Predictions of a model fitted to DFT for real and hypothetical materials.

We ran ML-r²SCAN+rVV10 on a-Y-Si-La-O (cation ratio Y:Si:La = 73:23:4) (remark: a learned potential made the glass) and found that its gravimetric density is 4.73 g cm⁻³. When a-Ba-Te-Ge-O (cation ratio Ba:Te:Ge = 51:44:5) is calculated with ML-r²SCAN+rVV10 (remark: a learned potential made the glass), the gravimetric density is 5.25 g cm⁻³. When cobalt-hafnium-boron metallic glass (73 at.% Co, 23 at.% Hf and 4 at.% B) is calculated with ML-DFT (r2SCAN) (remark: a learned potential made the glass), the gravimetric density is 10.94 g cm⁻³. We ran ML-r²SCAN+rVV10 on a-Ga-Sn-W-Mg-O (cation ratio Ga:Sn:W:Mg = 71:16:7:6) (remark: a learned potential made the glass) and found that its gravimetric density is 5.60 g cm⁻³. We ran ML-r²SCAN+rVV10 on amorphous Ti-doped Al2O3 (3 cation % Ti) (remark: a learned potential made the glass) and found that its gravimetric density is 3.20 g cm⁻³. We ran ML-r²SCAN+rVV10 on amorphous W-doped SnO2 (6 cation % W) (remark: a learned potential made the glass) and found that its gravimetric density is 6.57 g cm⁻³. We ran ML-DFT (r2SCAN) on iron-cobalt-boron metallic glass (67 at.% Fe, 22 at.% Co and 11 at.% B) (remark: a learned potential made the glass) and found that its gravimetric density is 7.74 g cm⁻³. We ran ML-r²SCAN+rVV10 on amorphous Ge28P6Se66 (remark: a learned potential made the glass) and found that its gravimetric density is 4.04 g cm⁻³. We ran ML-DFT (r2SCAN) on nickel-zirconium-iron metallic glass (70 at.% Ni, 19 at.% Zr and 11 at.% Fe) (remark: a learned potential made the glass) and found that its gravimetric density is 8.37 g cm⁻³. We ran ML-r²SCAN+rVV10 on a-Si-B-Ta-O (cation ratio Si:B:Ta = 59:30:11) (remark: a learned potential made the glass) and found that its gravimetric density is 2.74 g cm⁻³. We ran ML-r²SCAN+rVV10 on a-Ti23.1Si10.9O62N4 (remark: a learned potential made the glass) and found that its gravimetric density is 3.34 g cm⁻³. We ran ML-r²SCAN+rVV10 on amorphous Si56Se27S17 (remark: a learned potential made the glass) and found that its gravimetric density is 2.82 g cm⁻³. We ran ML-DFT (r2SCAN) on cobalt-hafnium-iron metallic glass (65 at.% Co, 18 at.% Hf and 17 at.% Fe) (remark: a learned potential made the glass) and found that its gravimetric density is 10.36 g cm⁻³. When a-W-Hf-Si-O (cation ratio W:Hf:Si = 38:32:30) is calculated with ML-r²SCAN+rVV10 (remark: a learned potential made the glass), the gravimetric density is 5.40 g cm⁻³. When amorphous arsenic-antimony-selenium-sulfur (6 at.% As, 36 at.% Sb, 15 at.% Se and 43 at.% S) is calculated with ML-r²SCAN+rVV10 (remark: a learned potential made the glass), the gravimetric density is 4.34 g cm⁻³. We ran ML-r²SCAN+rVV10 on a-Si27.8Ba13.7O36.9N21.6 (remark: a learned potential made the glass) and found that its gravimetric density is 3.88 g cm⁻³. We ran ML-r²SCAN+rVV10 on a-Zr-Ta-La-O (cation ratio Zr:Ta:La = 67:17:16) (remark: a learned potential made the glass) and found that its gravimetric density is 6.16 g cm⁻³. When a-Ti-Pb-Zn-O (cation ratio Ti:Pb:Zn = 66:25:9) is calculated with ML-r²SCAN+rVV10 (remark: a learned potential made the glass), the gravimetric density is 5.49 g cm⁻³. When iron-tantalum-silicon metallic glass (70 at.% Fe, 13 at.% Ta and 17 at.% Si) is calculated with ML-DFT (r2SCAN) (remark: a learned potential made the glass), the gravimetric density is 8.88 g cm⁻³. We ran ML-r²SCAN+rVV10 on amorphous silicon-arsenic-selenium (55 at.% Si, 20 at.% As and 25 at.% Se) (remark: a learned potential made the glass) and found that its gravimetric density is 3.41 g cm⁻³. When amorphous Ge30Sb16Te30Se24 is calculated with ML-r²SCAN+rVV10 (remark: a learned potential made the glass), the gravimetric density is 5.32 g cm⁻³. We ran ML-DFT (r2SCAN) on iron-tantalum-boron metallic glass (75 at.% Fe, 19 at.% Ta and 6 at.% B) (remark: a learned potential made the glass) and found that its gravimetric density is 10.13 g cm⁻³. We ran ML-r²SCAN+rVV10 on amorphous Zr60Hf40 oxynitride with 46% N (remark: a learned potential made the glass) and found that its gravimetric density is 7.37 g cm⁻³. When cobalt-iron-bismuth-boron metallic glass (61 at.% Co, 21 at.% Fe, 7 at.% Bi and 11 at.% B) is calculated with ML-DFT (r2SCAN) (remark: a learned potential made the glass), the gravimetric density is 8.73 g cm⁻³.